Estimated by a model fitted to DFT

Formula & Space group & Case & Method & Remark & Result \\
\hline
orthorhombic Si2N2O & - & Sc_Si-Be_i pair & estimated HSE06 & shallow levels aren't counted & +1/-1 ionization level above the VBM 4.75 eV \\
monoclinic HfO2 & - & interstitial Cu atom with the Nb-on-Hf substitution as its nearest neighbour & surrogate HSE06 & shallow levels aren't counted & +1/0 charge-state transition energy above the VBM 4.09 eV \\
ZnTe & F-43m & Cl substituting for Te in the first coordination shell of Mn on the Zn sublattice & estimated HSE06 & shallow levels aren't counted & +1/0 charge-state transition energy above the VBM 0.87 eV \\
A-type La2O3 & - & C on La's site next to a vacancy of La & ML-HSE06 & shallow levels aren't counted & transition level for +1/0 relative to the VBM 1.14 eV \\
4H-SiC & - & nearest-neighbor pair of a Be atom at an interstitial site and Re on the Si site & surrogate HSE06 & shallow levels aren't counted & position of the +3/+2 level above the VBM 0.56 eV \\
bulk 2H-WS2 & - & Re on W's site next to interstitial N & surrogate HSE06 & shallow levels aren't counted & ε(+1/0) above the valence band maximum 0.25 eV \\
HfZrO4 & Pc & Ti on Hf's site next to W on Hf's site, an ordered alloy & estimated HSE06 & shallow levels aren't counted & transition level above valence band (-4/-5) 5.5 eV \\
wurtzite ZnO & - & substitutional N on the O site and a single Al atom replacing Zn on neighbouring sites & estimated HSE06 & shallow levels aren't counted & +1/0 level relative to the VBM 0.57 eV \\